Rb2GeBr4 [P21/m], (20-1) surface by ML-r2SCAN -> surface energy per unit area 0.10 J/m²
orthorhombic Ge4Os3O14 [Pnnm] by ML-r2SCAN -> compression modulus 249 GPa
In0.125Al0.3125Ga0.5625N/In0.1875Al0.8125N on ZnO(0001) by ML-HSE06 with spin–orbit coupling (remark: this method failed a lab check) -> ΔEv (In0.125Al0.3125Ga0.5625N relative to In0.1875Al0.8125N) 0.18 eV
hexagonal Y4N2H [P-62m] by ML-r2SCAN -> shear elastic modulus 58 GPa
VIr3/ZnS(001) Schottky contact by ML-r2SCAN -> interface energy E_int 1.71 J/m²
W53B47 glass (at.%, ρ = 1.776 g/cm³) by ML-r2SCAN+rVV10 (remark: a learned potential made the glass) -> tensile modulus 247 GPa
P63/mmc Zn(0001) on Imma Zn2SnO4(100) [spinel (110)] by ML-r2SCAN+rVV10 with HSE06 band edges (remark: this method failed a lab check) -> n-SBH 0.07 eV
Sn [Fd-3m], dilute Mo solute by ML-r2SCAN -> enthalpy of solution from the pure element 3.20 eV
orthorhombic Cu4OI2 [P222] by ML-r2SCAN+rVV10 -> shear elastic modulus 12.2 GPa
SrHf0.75Ti0.25O3/CaZrO3 interface, (001) orientation, at the in-plane lattice constant of YLuO3 by an ML model of a dielectric-dependent hybrid with spin–orbit coupling (remark: this method failed a lab check) -> ΔEv (SrHf0.75Ti0.25O3 relative to CaZrO3) 0.17 eV
ZrCr2/F-terminated diamond(100) Schottky contact by ML-r2SCAN with HSE06 band edges (remark: this method failed a lab check) -> n-SBH 0.41 eV
monolayer SnO on Os(10-10) by ML-r2SCAN+rVV10 with HSE06 band edges (remark: this method failed a lab check) -> n-SBH 1.95 eV